Neural-network predictions for known or invented materials

| Compound | Space group | Functional | B0 [GPa] |
|---|---|---|---|
| MoGa5 | I4/mcm | ML-DFT-r2SCAN | 100 |